Estimates for ideal, clean interfaces

We ran ML-predicted r2SCAN+rVV10 on P4/mmm CoPt(100) on F-43m ZnSe(110) (remark: this method failed a lab check: work of separation) and found that its work of separation W$_{sep}$ is 1.5 J m⁻².